Rough figures, taken from calculations and perturbed at random

monoclinic ZrO2 (space group P21/c), nearest-neighbor pair of an O_i interstitial and tantalum in place of one zirconium atom
functional: approximate HSE06
remark: Ta_Zr–O_i(-2) is lower with its parts further apart
ε(-1/-2) above the valence band maximum: 5.28 eV

silicon, substitutional As on the Si site and one C atom in place of a host Si atom on neighbouring sites
functional: approximate HSE06
+1/0 thermodynamic level (from VBM): 0.76 eV

wurtzite GaN, Sc replacing a Ga atom next to interstitial N
functional: approximate HSE06
pair binding energy at total charge 0: 0.52 eV

monoclinic HfO2, Nb on the Hf sublattice and a single O interstitial on neighbouring sites
functional: approximate HSE06
remark: Nb_Hf–O_i(+1) is lower with its parts further apart
+2/+1 level below the conduction band minimum: 4.93 eV

cubic In2O3, Si on In's site next to interstitial O
functional: approximate HSE06
energy released by the reaction Si_In(+1) + O_i(-2) → Si_In–O_i(-1): 1.65 eV

alpha-quartz SiO2 (space group P3221), S_O-O_i pair
functional: approximate HSE06
ε(0/-2) above the valence band maximum: 5.05 eV

alpha-Al2O3 (space group R-3c), substitutional C on the Al site directly beside the C-on-O substitution
functional: approximate HSE06
remark: the host may rearrange around C_Al–C_O(+7); C_Al–C_O(+7) may not be converged; C_Al–C_O(+5) may not be converged; the host may rearrange around C_Al–C_O(+5); a level of C_Al–C_O may be missing
ε(+7/+5) − E_V: 0.29 eV

4H-SiC, vacancy of C next to interstitial H
functional: approximate HSE06
binding energy associated with v_C(0) + H_i(+1) → v_C–H_i(+1): 2.55 eV

CaF2 (space group Fm-3m), interstitial gold diffusion, fluorite-type, charge +1
functional: approximate r2SCAN
activation energy for migration (in all three dimensions): 1.01 eV

hafnon, HfSiO4, substitutional Y on the Hf sublattice beside B at a Si site
functional: approximate HSE06
(0/-1) level measured from the valence band maximum: 1.93 eV

germanium, Sn at a site normally held by Ge next to the Li_i defect
functional: approximate HSE06
binding energy (Fermi level at the valence band's top): -0.04 eV

wurtzite AlN, S on N's site next to Ti on Al's site
functional: approximate HSE06
E_B (neutral): 1.16 eV

β-Si3N4 (space group P63/m), C on N's site next to Si on N's site
functional: approximate HSE06
binding energy of the complex formed via C_N(-1) + Si_N(-1) → C_N–Si_N(-2): -0.29 eV

anatase TiO2 (space group I41/amd), nearest-neighbor pair of an Y_Ti substitution and an Al atom occupying a Ti site
functional: approximate HSE06
remark: the host may rearrange around Y_Ti(+1)
charge-conserving binding energy for Al_Ti(-1) + Y_Ti(+1) → Al_Ti–Y_Ti(0): 0.97 eV

Hf0.5Zr0.5O2 in hafnia's polar orthorhombic form, with Hf and Zr in alternate (001) planes, one Sr atom in place of a host Hf atom and the Sc-on-Hf substitution on neighbouring sites
functional: approximate HSE06
stabilization energy of the pair in Sc_Hf(-1) + Sr_Hf(0) → Sc_Hf–Sr_Hf(-1): 0.56 eV

β-Ga2O3, single Mg atom replacing Ga paired with the Ca-on-Ga substitution at nearest-neighbour distance
functional: approximate HSE06
remark: the host may rearrange around Ca_Ga–Mg_Ga(+1)
+1/0 ionization level above the VBM: 0.22 eV

MoS2 (space group P63/mmc), Pt_i^0, bulk 2H
functional: approximate r2SCAN
remark: r2SCAN's barrier changed by -0.10 eV from the smaller supercell to the larger, so it may not be converged in the cell's size
migration barrier (within the (0 0 1) plane): 0.82 eV

hexagonal La2O3, Ge on La's site next to Si on La's site
functional: approximate HSE06
+2/0 level below the conduction band minimum: 2.46 eV

cubic BN, Be_B-C_N pair
functional: approximate HSE06
binding energy of the complex formed via Be_B(-1) + C_N(-1) → Be_B–C_N(-2): -1.88 eV